triclinic Y$_{11}$In$_{21}$Ag$_4$Pd$_3$ in P1, triclinic / ML-r²SCAN / predicted bandgap 0.00 eV
amorphous Pb44Mg31Al25 oxide / ML-r2SCAN+rVV10 (remark: a learned potential made the glass) / tensile modulus 57 GPa
cubic Ni$_2$CoO$_4$ in Fd$\bar{3}$m, cubic / ML-r2SCAN, quasi-harmonic to first order / r2SCAN-calculated average linear thermal expansivity at T = 300 K 5.8 ×10⁻⁶ K⁻¹
tetragonal CaCu$_2$Ga$_9$ in I4$_1$/amd, tetragonal, (210) surface / ML-r²SCAN / work function φ 4.13 eV
monoclinic ordered As$_2$Se$_{1.5}$S$_{1.5}$ in Cm, monoclinic / ML-r2SCAN and r2SCAN+rVV10 / electronic dielectric constant 16.9
rhombohedral GeTe(11$\bar{2}$0) deposited on CaBr$_2$(100) / ML-r2SCAN+rVV10 with HSE06 band edges / VBM of GeTe relative to CaBr$_2$ 3.04 eV
Y7NbV8O32 in I-4 / ML-r²SCAN / hole mass 16.4 m_e
tetragonal Tm$_3$Ga$_4$Ru$_2$W in I4/mmm, tetragonal, (001) surface / ML-r²SCAN / E$_{surf}$ 1.12 J/m^2
orthorhombic Mg$_4$In$_5$Ag$_{37}$Bi$_3$ in Pmmm, orthorhombic, (011) surface / ML-RPBE / RPBE ΔE$_{ads}$(*H) 0.15 eV
tetragonal Mn$_3$InGa$_2$ in P4/mmm, tetragonal, migration of the indium vacancy, path: the easiest / ML-r2SCAN on a learned potential's paths / migration barrier 0.74 eV
CaHfO3/K0.5Na0.5NbO3 on K0.5Ag0.5TaO3(001) / an ML model of a dielectric-dependent hybrid + SOC (remark: this method failed a lab check) / CBM of K$_{0.5}$Na$_{0.5}$NbO$_3$ relative to CaHfO$_3$ -3.27 eV
ScNpO4(OTl)·Tl2O in P-1 / ML-HSE06 / predicted bandgap 2.72 eV
Au impurity in Pd at T = 600 K / ML-r²SCAN / Gibbs free energy of grain boundary segregation -0.16 eV
amorphous lead lithium silicon oxide (Si/(Pb+Li+Si) = 0.31, Li/(Pb+Li+Si) = 0.3) / ML-r2SCAN+rVV10 (remark: a learned potential made the glass) / mass density 5.61 g/cm^3
Sn-terminated CaSnO$_3$(010)–Cu(111) interface / ML-r2SCAN+rVV10 with HSE06 band edges / barrier height Φ$_{Bn}$ 1.44 eV
Tl$_3$Zr/HfO$_2$ / ML-r²SCAN (remark: a learned potential made the glass) / work of separation W$_{sep}$ without relaxation 1.02 J/m^2